Values estimated by a neural network for known or invented materials (not simulated directly).

[ML-r2SCAN+rVV10] In (101) bonded to IrO2 (110) (remark: this method failed a lab check): work of separation = 2.40 J/m²
[ML-r2SCAN+rVV10] C10H9BrClNO2 in P2_1: electron effective mass = 6.5 m_e
[ML-DFT-r2SCAN] Sr3Si2B6O16 in P-1: static dielectric constant = 7.8
[ML-r2SCAN+U] Bi2Fe2In2O9 in Pbam: electron effective mass = 6.7 m_e
[an ML model of an optimally tuned hybrid with spin-orbit coupling] lanthanum scandate in C2/c: predicted band gap = 6.47 eV
[ML-HSE06+SOC] In0.5625Al0.4375P/In0.25Ga0.75As0.75P0.25 on Al0.0625Ga0.9375As(001) (remark: this method failed a lab check): electron barrier from the first layer into the second = -0.30 eV
[ML-DFT-HSE06] a-La–Si–O (26.8 at.% La, 11 at.% Si and 62.2 at.% O) (remark: a learned potential made the glass): predicted gap with tail states = 5.30 eV
[ML-r2SCAN+U+rVV10] Mn3Si4O12(10-1) surface in P-1: surface energy = 0.75 J/m2
[ML-DFT-r2SCAN] Mg5TiZn6 in P4/m: bulk modulus = 65 GPa
[ML-r2SCAN+rVV10 with HSE06 band edges] Zn (0001)/single-layer ZrNCl (remark: this method failed a lab check): electron barrier = 0.20 eV
[ML-r2SCAN+rVV10] a-Y–Zr–O–N (37.4 at.% Y, 5.1 at.% Zr, 39.6 at.% O and 17.8 at.% N) (remark: a learned potential made the glass): formation energy = -3.08 eV/atom
[ML-DFT-r2SCAN] Al4Mo3Cr in Pmmm: plasma frequency = 3.46 eV
[ML-DFT (LDA)] W3Sb(110) surface in Cmcm: surface energy = 1.12 J/m2
[ML-DFT-r2SCAN] SrCaTi2O6 in R3: mean lattice thermal conductivity with one isotope of each element at 300 K by the Boltzmann equation in r2SCAN = 3.7 W/(m K)
[ML-r2SCAN+rVV10 with HSE06 band edges] Pd (111) bonded to Ta2O5 (100): electron barrier = 1.12 eV
[ML-DFT-r2SCAN] Nd2NiAg in P2_1/m: bulk modulus = 61 GPa
[ML-r2SCAN+rVV10] Ni(111) on Ta2C(01−11) (anti-CdI2 structure) (remark: this method failed a lab check): work of separation = 4.34 J/m²
[ML-DFT-r2SCAN] Hf3SnC in Cmcm: resistivity at 300 K = 28.0 μΩ cm
[ML-r2SCAN+rVV10 with HSE06 band edges] Ag (001) bonded to NaTaO3 (001): electron barrier = 0.21 eV
[ML-r2SCAN+rVV10 with HSE06 band edges] LiPb (01-12)/cubic HfO2 (111) stack (remark: this method failed a lab check): electron barrier = 0.96 eV
[ML-DFT-r2SCAN] Ta7Mn2Be14Si in C2/m: resistivity at 300 K = 45.4 μΩ cm
[ML-r2SCAN+rVV10] silver in R-3m, Nb in dilute solid solution: heat of solution from its element = 1.92 eV
[ML-DFT-r2SCAN] Ta3GeC in Cmcm, (131) surface: adsorption energy of H by r2SCAN = -0.98 eV
[an ML model of a dielectric-dependent hybrid+SOC] KxAg1−xNbO3 (x = 0.5)/KNbO3, (001) orientation, at the in-plane lattice constant of SrZr0.5Sn0.5O3 (remark: this method failed a lab check): electron barrier from the first layer into the second = -0.05 eV